Surrogate-model predictions

crystal	symmetry	case	theory	remark	result
monoclinic hafnium oxide	P2$_1$/c	N-for-O substitution complexed with a Ni interstitial defect	estimated HSE06	-	binding energy E$_b$ (positive means attraction) for E$_F$ at the CBM -0.04 eV
ZrO$_2$ (zirconia)	P2$_1$/c	Zr-vacancy-assisted migration of Zr-site Be, monoclinic, net charge -6	ML-HSE06	-	migration barrier 1.89 eV
sinoite (disilicon dinitride oxide)	-	Na-for-Si substitution complexed with a S-for-O substitution	ML-estimated HSE06	-	binding energy E$_b$ (positive means attraction) for (Na$_\text{Si}$–S$_\text{O}$)$^{3-}$ formed from Na$_\text{Si}^{3-}$ + S$_\text{O}^{0}$ 0.78 eV
hexagonal germanium dioxide	-	Ti-for-Ge substitution complexed with a missing O atom	ML-estimated HSE06	-	binding energy E$_b$ (positive means attraction) for Fermi level at the host's own trapped hole's level 0.32 eV
ZnSe (zinc selenide)	F$\bar{4}$3m	interstitial Ga (Ga$_\text{i}$) diffusion, zinc-blende, triply positive	ML-predicted r2SCAN	-	migration barrier 1.24 eV
4H-silicon carbide	P6$_3$mc	Sc-for-Si substitution complexed with a Cr interstitial defect	estimated HSE06	shallow levels aren't counted	acceptor ionization energy (-/0) 2.93 eV
BN (boron nitride)	P6$_3$/mmc	interstitial Lu (Lu$_\text{i}$) diffusion, hexagonal, singly positive	ML-estimated r2SCAN	-	migration barrier 0.34 eV
wurtzite aluminum nitride	P6$_3$mc	Ga-for-Al substitution complexed with a Sr-for-Al substitution	ML-predicted HSE06	shallow levels aren't counted	E$_c$ − ε(-/0) 4.32 eV
InGaZnO$_4$ (IGZO)	P2/m	Hf-for-Zn substitution complexed with a Mg-for-Zn substitution, alloy with ordered site occupancy	ML-predicted HSE06	-	binding energy E$_b$ (positive means attraction) for neutral defects 0.08 eV
zinc-blende GaAs	F-43m	Cl on As's site next to Te on As's site	ML-HSE06	shallow levels aren't counted	E$_c$ − ε(+/3+) 0.73 eV
HfSiO$_4$ (hafnium silicate)	I4$_1$/amd	O-vacancy-assisted migration of O-site P, zircon-type, triply positive	ML-estimated r2SCAN	-	migration barrier 2.55 eV
HfZrO4	Pc	F on O's site next to Sr on Zr's site, an ordered alloy	ML-estimated HSE06	-	binding energy E$_b$ (positive means attraction) for (F$_\text{O}$–Sr$_\text{Zr}$)$^{3-}$ formed from F$_\text{O}^{-}$ + Sr$_\text{Zr}^{2-}$ 0.43 eV
2H-MoS2	P63/mmc	vacancy of S next to interstitial Cu	ML-HSE06	shallow levels aren't counted	donor ionization energy (0/+) 1.23 eV
ZnTe	F-43m	S migration by the vacancy mechanism, zinc-blende, on Te's site, paired with a vacancy of Te, charge +1	estimated r2SCAN	-	migration barrier 1.75 eV
cubic cadmium telluride	-	Ta-for-Cd substitution complexed with a N interstitial defect	estimated HSE06	shallow levels aren't counted	ε(0/+) − E$_v$ 0.26 eV
2H-WS2	P63/mmc	Nb on W's site next to interstitial Cl	surrogate HSE06	-	binding energy E$_b$ (positive means attraction) for E$_F$ at midgap 0.93 eV